Surrogate-model predictions for materials that may not exist (not calculations)

TiFe₂AlB₄ [Pmmm] was studied in ML-r²SCAN, where its saturation magnetic polarisation Js equals 0.02 T.
Mg₂VPdO₆ [R3] was studied in ML-r²SCAN, where its saturation magnetic polarisation Js equals 0.10 T.
Co₅Pd [P3̄m1] was studied in ML-r²SCAN, where its saturation magnetic polarisation Js equals 1.65 T.
Within ML-r2SCAN+U, SrHf₂Fe₃(PO₄)₆ [R3] is found to have a saturation magnetic polarisation Js of 0.14 T.
Rh₄CuAu [C2/c] was studied in ML-r²SCAN, where its saturation magnetic polarisation Js equals 0.16 T.
Within ML-r²SCAN, TiVMn₄ [F4̄3m] is found to have a saturation magnetic polarisation Js of 0.37 T.
Al2V3O8 [Cmc21] was studied in ML-r²SCAN, where its saturation magnetic polarisation Js equals 0.02 T.
Co₂Fe₅S₈ [P4̄2m] was studied in ML-r²SCAN, where its saturation magnetic polarisation Js equals 0.06 T.